Estimated by a model fitted to DFT

When a complex of Cr replacing a Si atom and a Ni interstitial in SiGe, ordered as zinc blende (the real alloy is random) is calculated with ML-estimated HSE06, the binding energy (positive if they attract) (between neutral defects) is 0.32 eV.
We ran ML-predicted HSE06 on substitutional Se on the P site and one Cu atom in an interstitial position on neighbouring sites in zinc-blende GaP [F-43m] and found that its binding energy with pair and constituents neutral is 1.1 eV.
When the Cr interstitial next to the V_C defect in 3C-SiC [F-43m] is calculated with ML-estimated HSE06, the binding energy (positive if they attract) (Fermi level at the valence band's top) is -0.45 eV.
We ran estimated HSE06 on the Cu_Hf-Zr_Hf complex in baddeleyite-type HfO2 and found that its binding energy, neutral complex from neutral partners is 0.09 eV.
When Li replacing a Ga atom paired with a Si_N substitution in wurtzite GaN [P63mc] is calculated with estimated HSE06, the stabilization energy of the pair in Li_Ga(-1) + Si_N(0) → Li_Ga–Si_N(-1) is 1.96 eV.
When the Fe_i defect as a nearest neighbour of Sn occupying one Al site in rhombohedral LaAlO3 [R-3c] is calculated with ML-estimated HSE06, the binding energy for Sn_Al(+1) + Fe_i(+4) → Sn_Al–Fe_i(+5) is -0.7 eV.
When the Ca_Al substitutional defect adjacent to the Mn-on-Al substitution in wurtzite AlN is calculated with ML-predicted HSE06, the binding energy of the pair in charge state 0 is 0.84 eV.
When a complex of substitutional F on the O sublattice and La substituting for Ga in crystalline InGaZnO4, with Ga and Zn ordered in rows is calculated with ML-estimated HSE06, the binding energy (attraction positive) for F_O(+1) + La_Ga(0) → F_O–La_Ga(+1) is 0.35 eV.
We ran ML-HSE06 on Li substituting for W paired with Sc substituting for W at nearest-neighbour distance in 2H-WSe2 and found that its binding energy for E_F pinned at the conduction band's bottom is -0.93 eV.
When Ag on Si's site next to Te on Si's site in diamond cubic Si [Fd-3m] is calculated with ML-estimated HSE06, the neutral binding energy is 2.28 eV.
We ran ML-HSE06 on the La_Al-S_O pair in α-Al2O3 and found that its binding energy for La_Al(0) + S_O(+1) → La_Al–S_O(+1) is 0.84 eV.
When Se on O's site next to Sn on Ge's site in α-quartz GeO2 [P3121] is calculated with estimated HSE06, the binding energy with the Fermi level at mid-gap is 0.09 eV.
When substitutional C on the O site and substitutional Ni on the Ce site on neighbouring sites in ceria (CeO2) is calculated with surrogate HSE06, the binding energy (attraction positive) for C_O(+6) + Ni_Ce(-2) → C_O–Ni_Ce(+4) is 3.32 eV.
We ran estimated HSE06 on the Sb_Zr substitutional defect in the first coordination shell of Mg at a site normally held by Zr in monoclinic ZrO2 [P21/c] and found that its binding energy (positive if they attract) (between neutral defects) is 2.58 eV.
When S on N's site next to interstitial Be in cubic BN is calculated with surrogate HSE06, the binding energy of the neutral pair is 0.32 eV.
When a complex of substitutional Ca on the Zn site and the Al_Zn substitutional defect at nearest-neighbour separation in zinc-blende ZnTe is calculated with estimated HSE06, the binding energy, neutral complex from neutral partners is 0.09 eV.